Properties predicted by machine learning for known or invented materials (not calculations):

| Crystal | Symmetry | System | Method | Remark | Result |
|---|---|---|---|---|---|
| ScTa7O19 | P-6c2 | neutral missing tantalum atom, Ta-rich conditions | ML-DFT (r2SCAN) | - | defect formation energy 15.33 eV |
| HfS2 monolayer contacted by Re(10-10) | - | - | ML-r2SCAN+rVV10 | - | unrelaxed work of separation W_sep 2.18 J m-2 |
| P63/mmc AuSn(10-11) on P4mm BaTiO3(100) | - | - | ML-r2SCAN+rVV10 | this method failed a lab check | work of separation 0.90 J m-2 |
| crystalline MoOs/a-HfO2 gate stack | - | - | ML-DFT (r2SCAN) | a learned potential made the glass; this method failed a lab check | effective work function 4.27 eV |
| Tl6CaF8 | R-3 | - | ML-hybrid DFT (HSE06) | - | predicted band gap E_g 4.25 eV |
| Hf2Te3 | Cc | - | ML-r2SCAN, quasi-harmonic to first order | - | α_V/3 at 300 K (r2SCAN) 11.1 ×10⁻⁶ K⁻¹ |
| C2/c Ta2O5(100)/P-31c Ti3O(0001) junction | - | - | ML-r2SCAN+rVV10 | this method failed a lab check | work of separation 3.82 J m-2 |
| In0.75Al0.25As0.3125P0.125Sb0.5625/CdxMg1−xTe (x = 0.5) heterojunction on CdTe(001) | - | - | ML-HSE06 + SOC | this method failed a lab check | band offset VBM(first layer) − VBM(second layer) 0.86 eV |
| C6H16AuBF4N4 | C2/c | - | ML-r2SCAN+rVV10 | - | hole eff. mass 1.44 mₑ |
| Im-3m Cs(110) on C2221 Y3TaO7(100), fit 2 | - | - | ML-r2SCAN+rVV10 | this method failed a lab check | work of separation 0.77 J m-2 |
| CaV2Ge2 | I4/mmm | neutral Ge vacancy, Ge-rich | ML-DFT (r2SCAN) | - | defect formation energy 3.06 eV |
| ZrWB3(061) surface | Cmcm | - | ML-DFT (PBEsol) | - | γ_surf 2.99 J m-2 |
| Cu36Si51B13 glass (at.%) | - | - | ML-DFT (r2SCAN) | a learned potential made the glass | formation energy relative to the pure elements 0.23 eV per atom |
| Mg7Ga3Ni5Ge3As7 | P21/m | - | ML-hybrid DFT (HSE06) | - | predicted band gap E_g 0.00 eV |
| BiBrTeS | R-3m | - | ML-hybrid DFT (HSE06) | - | predicted band gap E_g 1.25 eV |
| CP2 | P21/c | - | ML-DFT (r2SCAN) | - | bulk modulus B 51.0 GPa |
| Mo2CrCoRh2Al2 | P-4m2 | - | ML-DFT (r2SCAN) | - | predicted band gap E_g 0.00 eV |
| Cs2UI4Cl2 | C2/m | - | ML-r2SCAN+rVV10 | - | electron band mass 17.5 mₑ |
| P-3m1 SrMg2Sb2(10-11)/Fm-3m AgCl(100), coincidence cell 2 | - | - | ML-r2SCAN+rVV10 with HSE06 band edges | - | band offset VBM(film) − VBM(substrate) 1.69 eV |
| Hf2Zr2CuAu | P4/mmm | - | ML-DFT (r2SCAN) | - | predicted band gap E_g 0.00 eV |
| MnCo4Ni3Ge4 | P2 | - | ML-DFT (r2SCAN) | - | predicted band gap E_g 0.00 eV |
| Li2CeS3Cl12 | P212121 | - | ML-r2SCAN+D4 | - | shear modulus of elasticity 5.2 GPa |
| TiCo4Pt | F-43m | - | ML-DFT (r2SCAN) | - | plasma energy 3.46 eV |
| Ge12Sb39Se49 glass (at.%) | - | - | ML-r2SCAN+rVV10 | a learned potential made the glass | Young's modulus (Y) 22.1 GPa |
| (Y2O3)0.371(SiO2)0.571(Al2O3)0.057 glass | - | - | ML-DFT (r2SCAN) | a learned potential made the glass | predicted electronic gap counting tail states 4.57 eV |
| Ca2Sb2O2Se3 | C2/m | - | ML-DFT (r2SCAN) | - | ε_∞ 11.9 |
| Mg3V2O8 | Cmce | silicon atom occupying a vanadium lattice site | an ML model of the study of a defect (r2SCAN, against HSE06's band edges, with one trapped carrier's self-interaction removed) | further charges may be stable | formation energy of the defect with the Fermi level at mid-gap, under growth conditions that favour it 0.84 eV |
| (MgO)0.559(SiO2)0.324(La2O3)0.117 glass | - | - | ML-hybrid DFT (HSE06) | a learned potential made the glass | predicted electronic gap counting tail states 5.32 eV |
| MgCrF7 | Imma | - | ML-r2SCAN+U | without LO-TO splitting | ω_max(Γ) 766 cm-1 |
| a-SiO2/(Ge,Ce)O_x/a-HfO2 (Ge:Ce = 75:25 in the interlayer) | - | - | ML-DFT (r2SCAN) | a learned potential made the glass; this method failed a lab check; the HfO2 is largely crystalline | V_t shift -0.296 V |
| R-3m Cs2O(0001)/P-3m1 ZrSe2(0001) | - | - | ML-r2SCAN+rVV10 with HSE06 band edges | - | band offset VBM(film) − VBM(substrate) 0.25 eV |
| Ni4Zn3Al(101) surface | I4/mmm | - | ML-DFT (r2SCAN) | - | electron work function 4.45 eV |